## (TiO2)0.641(Ta2O5)0.224(Nb2O5)0.058(ZrO2)0.077 glass
ML-DFT (r2SCAN) results
remark: a learned potential made the glass
static dielectric constant: 24.7

## Mg6SeS5 (C2/m), As-on-Se substitution
ML-r²SCAN with HSE06 band edges results
remark: further charges may be stable
acceptor level (0/1-) above Ev: 1.18 eV

## amorphous Sb59K34P7 oxide
ML-r²SCAN+rVV10 results
remark: a learned potential made the glass
energy of formation ΔEf: -1.75 eV per atom

## tungsten carbide (10-10)/HoNiSb(100) interface
ML-r²SCAN+rVV10 with HSE06 band edges results
remark: this method failed a lab check; 4f levels left out
Schottky barrier to the conduction band: 0.25 eV

## H2TeO4 (P2_1/c)
ML-r²SCAN+rVV10 results
estimated energy band gap: 2.69 eV

## CsCrO3F (P1)
ML-DFT (r2SCAN) results
enthalpy of formation: -2.22 eV per atom

## PtGa2 deposited on α-Ga2O3(11-20)
ML-r²SCAN with HSE06 band edges results
remark: this method failed a lab check
Schottky barrier to the conduction band: 0.75 eV

## LaZnPdPt9 (P3m1), neutral Pt vacancy, Pt-rich
ML-DFT (r2SCAN) results
formation enthalpy: 0.52 eV

## SrCu3RuAu5 (P-1)
ML-r²SCAN+rVV10 results
enthalpy of formation: -0.15 eV per atom

## titanium(0001) grown on ruthenium disulfide (100)
ML-r²SCAN+rVV10 results
remark: this method failed a lab check
interface separation energy: 4.14 J m⁻²

## HfMo2O8 (C2/c), F-on-O substitution, in the growth that favours it most
ML-r²SCAN with HSE06 band edges results
remark: further charges may be stable
formation energy for EF in the middle of the band gap: -0.22 eV

## MgPdPtCu (F-43m)
ML-DFT (r2SCAN) results
enthalpy of formation: -0.50 eV per atom